Estimates for ideal, clean interfaces

{"compound": "VIr₃(100)/NbIr₃(100) junction", "method": "ML-predicted r2SCAN+rVV10", "work of separation [J/m²]": 7.8}